| Crystal | Space group | Theory | Incompressibility [GPa] |
|---|---|---|---|
| LaCu | Cmcm | ML-r2SCAN | 50.6 |